Values estimated by a neural network for possibly hypothetical materials (not simulated directly)

ML-r²SCAN shifted to the HSE06 gap run on As2CoO8Sr2 in C2/m, monoclinic finished: Abbe number = 47.0
ML-r²SCAN+U shifted to the HSE06 gap run on F6MgSn2 in P2_1/c, monoclinic finished: Abbe number = 30.4
ML-r²SCAN+rVV10 shifted to the HSE06 gap run on C16H20Re2CuN4O10 in P-1, triclinic finished: Abbe number = 34.9
ML-r²SCAN shifted to the HSE06 gap run on Gd2Sn2O7 in P1 finished: Abbe number = 36.8
ML-r²SCAN+U shifted to the HSE06 gap run on O4SmYZn in P6_3/m, hexagonal finished: Abbe number = 40.1
ML-r²SCAN shifted to the HSE06 gap run on Fr3LaNb2O8 in P2, monoclinic finished: Abbe number = 38.2
ML-r²SCAN shifted to the HSE06 gap run on Ca3Cr2O7 in Cmc2_1, orthorhombic finished: Abbe number = 8.0
ML-r²SCAN+rVV10 shifted to the HSE06 gap run on CdI3SSb2Se in Pm, monoclinic finished: Abbe number = 5.75
ML-r²SCAN+U shifted to the HSE06 gap run on F6K2LiSe in P-3m1, trigonal finished: Abbe number = 37.8
ML-r²SCAN shifted to the HSE06 gap run on Cd2CoO6Te in P2_1/c, monoclinic finished: Abbe number = 22.7
ML-r²SCAN+U shifted to the HSE06 gap run on At8In2Zn in C2/m, monoclinic finished: Abbe number = 6.8
ML-r²SCAN+U shifted to the HSE06 gap run on DyNO4 in Pcca, orthorhombic finished: Abbe number = 39.0
ML-r²SCAN shifted to the HSE06 gap run on MgO6Pd2Zn in P-1, triclinic finished: Abbe number = 8.5
ML-r²SCAN+rVV10 shifted to the HSE06 gap run on CsAlGe3P2Se14 in P-1 finished: Abbe number = 8.5
ML-r²SCAN shifted to the HSE06 gap run on Ba4CaO5 in I4/m, tetragonal finished: Abbe number = 26.6
ML-r²SCAN shifted to the HSE06 gap run on O6PbRaTe in P312, trigonal finished: Abbe number = 24.2
ML-r²SCAN shifted to the HSE06 gap run on La2Y2Bi2O9 in C2 finished: Abbe number = 23.6
ML-r²SCAN shifted to the HSE06 gap run on CF6Zn in Fm-3m, cubic finished: Abbe number = 113
ML-r²SCAN shifted to the HSE06 gap run on FrGe2O6Sc in C2/c, monoclinic finished: Abbe number = 45.9
ML-r²SCAN shifted to the HSE06 gap run on MoNb2O10Ti in P2_1, monoclinic finished: Abbe number = 19.1
ML-r²SCAN+rVV10 shifted to the HSE06 gap run on BaCaIn4MgS9 in Cmcm, orthorhombic finished: Abbe number = 12.5
ML-r²SCAN shifted to the HSE06 gap run on AgBa2NpO6 in C2/m, monoclinic finished: Abbe number = 9.7
ML-r²SCAN shifted to the HSE06 gap run on KS7SiY3 in P6_3, hexagonal finished: Abbe number = 15.9
ML-r²SCAN shifted to the HSE06 gap run on Ca2HfPbS6 in R3, rhombohedral finished: Abbe number = 5.97
ML-r²SCAN shifted to the HSE06 gap run on AlBiSe3 in Pcca, orthorhombic finished: Abbe number = 6.9
ML-r²SCAN shifted to the HSE06 gap run on Cu3F10Zr in Cmcm, orthorhombic finished: Abbe number = 44.9
ML-r²SCAN shifted to the HSE06 gap run on Nb3O12RbSe2 in I-4m2, tetragonal finished: Abbe number = 22.6
ML-r²SCAN+rVV10 shifted to the HSE06 gap run on C19H13Br2NO2S in P-1, triclinic finished: Abbe number = 15.7
ML-r²SCAN+rVV10 shifted to the HSE06 gap run on CsInPbBr6 in P312 finished: Abbe number = 19.8
ML-r²SCAN shifted to the HSE06 gap run on O4SrTe in Pbcn, orthorhombic finished: Abbe number = 40.4
ML-r²SCAN+rVV10 shifted to the HSE06 gap run on K3Rb2Zn5In5Cl20 in P-1 finished: Abbe number = 20.4
ML-r²SCAN+U shifted to the HSE06 gap run on Cd2F12ReW in P-1, triclinic finished: Abbe number = 46.7